# Values estimated by a neural network for real and hypothetical materials

With ML-r²SCAN, we obtain for C34H22S4(110) (No. 12) an OH adsorption energy (r2SCAN) of 0.4 eV.
Calculations on Ir13Mn3(011) (No. 38) with an ML model of the study of adsorption in HSE06+D4 (starting from r2SCAN's structures) yield a HSE06-D4 adsorption energy of HCOO of -1.9 eV.
Calculations on Ca16In5Rh6Sr(10-2) (No. 11) with ML-RPBE yield a RPBE ΔE_ads(*S) of -2.7 eV.
Calculations on NbRhScSr(11-26) (No. 146) with ML-r²SCAN yield a NH3 adsorption energy (r2SCAN) of -1.0 eV.
Calculations on HfNbNi2(110) (No. 225) with an ML model of the study of adsorption in HSE06+D4 (starting from r2SCAN's structures) yield an O adsorption energy (HSE06+D4) of -2.6 eV.
Calculations on nickel monosilicide(010) (No. 62) with an ML model of the study of adsorption in HSE06+D4 (starting from r2SCAN's structures) yield a S adsorption energy (HSE06+D4) of -1.5 eV.
Calculations on Nb9Ni7P6(001) (No. 2) with ML-r²SCAN yield a DFT-r2SCAN adsorption energy of atomic hydrogen of -1.0 eV.
Calculations on Co3IrSi10(0001) (No. 164) with an ML model of the study of adsorption in HSE06+D4 (starting from r2SCAN's structures) yield a S adsorption energy (HSE06+D4) of -0.4 eV.
With an ML model of the study of adsorption in HSE06+D4 (starting from r2SCAN's structures), we obtain for Al3Pd2(01-12) (No. 164) a HSE06-D4 adsorption energy of CO of -1.0 eV.
With ML-RPBE, we obtain for AuCu2Pt9(102) (No. 123) a RPBE ΔE_ads(*Cl) of -0.5 eV.
Calculations on the (100) surface of BiPdTe (P213) with ML-RPBE yield a RPBE ΔE_ads(*Cl) of -0.2 eV.
With ML-r²SCAN, we obtain for FeGa2Sn(112) (No. 82) a DFT-r2SCAN adsorption energy of atomic chlorine of -1.2 eV.
Calculations on Al2CoRh(331) (No. 225) with ML-r²SCAN yield a CH3 adsorption energy (r2SCAN) of 0.4 eV.
Calculations on C6Ga3Se6Ta12Tl(11-20) (No. 189) with an ML model of the study of adsorption in HSE06+D4 (starting from r2SCAN's structures) yield an O adsorption energy (HSE06+D4) of -1.6 eV.
Calculations on Chevrel-phase HgMo6Se8(14-50) with an ML model of the study of adsorption in HSE06+D4 (starting from r2SCAN's structures) yield an O adsorption energy (HSE06+D4) of 0.9 eV.
Calculations on C18Nb6O2Zr13(0001) (No. 166) with ML-r²SCAN yield a DFT-r2SCAN adsorption energy of atomic oxygen of 1.4 eV.